Calculated results with some random noise added

Compound; Symmetry; System; Method; Result
monoclinic hafnia; -; Hf-site Lu complexed with Hf-site Sn (Lu_{Hf}–Sn_{Hf}); approximate DFT-HSE06; pair binding energy (isolated defects minus complex) for neutral pair from neutral constituents -0.15 eV
4H-silicon carbide; P63mc; Si-site Al complexed with C-site Cl (Al_{Si}–Cl_{C}); approximate DFT-HSE06; pair binding energy (isolated defects minus complex) for Al_{Si}′ + Cl_{C}••• ⇌ (Al_{Si}-Cl_{C})•• 1.6 eV